Approximate values from a learned model for possibly hypothetical materials (not calculations)

When Ir$_3$Si$_4$(100) [Pnma] on Ca$_4$As$_2$O(001) [I4/mmm] is calculated with ML-r²SCAN+rVV10, the shortest distance across the interface is 2.50 Å. When YF$_3$(010) [Pnma] on InSb(110) [F-43m] is calculated with ML-r²SCAN+rVV10, the shortest distance across the interface is 2.59 Å. When RbLuS$_2$(0001) [R-3m] on C(111) [Fd-3m] is calculated with ML-r²SCAN+rVV10, the shortest distance across the interface is 2.99 Å. When Bi$_2$Al$_4$O$_9$(100) [Pbam] on Co$_2$Si(001) [Pnma] is calculated with ML-r²SCAN+rVV10, the shortest distance across the interface is 1.73 Å. When GaPO$_4$(0001) [P3$_1$21] on YH$_2$(111) [Fm-3m] is calculated with ML-r²SCAN+rVV10, the shortest distance across the interface is 1.89 Å. When Cmcm ZrGe2(001) on P-6m2 WC(10-10) is calculated with ML-r²SCAN+rVV10, the shortest distance across the interface is 1.99 Å. We ran ML-r²SCAN+rVV10 on HfSiS(001) [P4/nmm] on ScAs(100) [Fm-3m] and found that its shortest distance across the interface is 2.84 Å. When R-3m PtCoO2(01-12) on F-43m CdTe(100) is calculated with ML-r²SCAN+rVV10, the shortest distance across the interface is 2.28 Å. We ran ML-r²SCAN+rVV10 on BiVO$_4$(11-1) [C2/c] on Ti$_3$Se$_4$(10-10) [P6$_3$/m] and found that its shortest distance across the interface is 1.89 Å. We ran ML-r²SCAN+rVV10 on P6/mmm VB2(10-12) on P63/mmc Ti2AlC(0001) and found that its shortest distance across the interface is 2.18 Å. We ran ML-r²SCAN+rVV10 on ThOSe(001) [P4/nmm] on Pb$_2$ZrTiO$_6$(110) [I4mm] [perovskite (100)] and found that its shortest distance across the interface is 2.85 Å. When Pm-3m ZrIr3(100) on Cmcm Ta3N5(001), fit 2 is calculated with ML-r²SCAN+rVV10, the shortest distance across the interface is 2.07 Å. When I4/m Nb5Te4(110) on P-6m2 WC(10-10) is calculated with ML-r²SCAN+rVV10, the shortest distance across the interface is 2.16 Å. When LiZnN(110) [F-43m] on BeSiN$_2$(010) [Pna2$_1$] is calculated with ML-r²SCAN+rVV10, the shortest distance across the interface is 1.69 Å. When SrGa$_4$(101) [I4/mmm] on La$_2$GeI$_2$(0001) [R-3m] is calculated with ML-r²SCAN+rVV10, the shortest distance across the interface is 3.02 Å. We ran ML-r²SCAN+rVV10 on Bi$_2$Se$_3$O$_{10}$(11-1) [C2/c] on Si(110) [Fd-3m] and found that its shortest distance across the interface is 1.65 Å. When Fm-3m Pt(111) on Im-3m Fe(100), fit 2 is calculated with ML-r²SCAN+rVV10, the shortest distance across the interface is 2.45 Å. When ZrSi$_2$(021) [Cmcm] on La$_2$O$_2$S(01-11) [P-3m1] is calculated with ML-r²SCAN+rVV10, the shortest distance across the interface is 1.70 Å. When Fm-3m LiH(100) on I-42d CuAlSe2(110) is calculated with ML-r²SCAN+rVV10, the shortest distance across the interface is 1.59 Å. We ran ML-r²SCAN+rVV10 on CaSe(100) [Fm-3m] on RuGe(100) [P2$_1$3] and found that its shortest distance across the interface is 2.59 Å. When Na(110) [Im-3m] on CdZnTe$_2$(112) [P-4m2] [zincblende (110)] is calculated with ML-r²SCAN+rVV10, the shortest distance across the interface is 2.95 Å. We ran ML-r²SCAN+rVV10 on Sr$_4$P$_2$O(001) [I4/mmm] on Sr$_2$Si(100) [Pnma] and found that its shortest distance across the interface is 2.96 Å. We ran ML-r²SCAN+rVV10 on NaI(100) [Fm-3m] on Ga$_3$PO$_7$(11-20) [R3m] and found that its shortest distance across the interface is 2.19 Å. We ran ML-r²SCAN+rVV10 on Fm-3m Rb2Se(111) on R-3m Sr3P2O8(0001) and found that its shortest distance across the interface is 2.89 Å. When P-31c Ti6O(0001) on P-3m1 BaMg2P2(0001), fit 2 is calculated with ML-r²SCAN+rVV10, the shortest distance across the interface is 2.55 Å. When P-6m2 NbN(10-10) on Pm-3n Nb3Sn(100), fit 2 is calculated with ML-r²SCAN+rVV10, the shortest distance across the interface is 2.04 Å. We ran ML-r²SCAN+rVV10 on InGaP$_2$(100) [P-4m2] [zincblende (110)] on Rb$_2$HgO$_2$(101) [I4/mmm] and found that its shortest distance across the interface is 2.99 Å. When KH(100) [Fm-3m] on NbAs(001) [I4$_1$md] is calculated with ML-r²SCAN+rVV10, the shortest distance across the interface is 1.99 Å. When PtIn$_2$(111) [Fm-3m] on CaHI(001) [P4/nmm] is calculated with ML-r²SCAN+rVV10, the shortest distance across the interface is 3.39 Å. When Sr$_2$NBr(10-11) [R-3m] on Cu$_2$ZnSnS$_4$(100) [I-4], fit 2 is calculated with ML-r²SCAN+rVV10, the shortest distance across the interface is 2.06 Å. When NaCl(100) [Fm-3m] on TiC(100) [Fm-3m] is calculated with ML-r²SCAN+rVV10, the shortest distance across the interface is 2.81 Å. We ran ML-r²SCAN+rVV10 on F-43m InP(111)B on F-43m CdTe(110) and found that its shortest distance across the interface is 2.51 Å.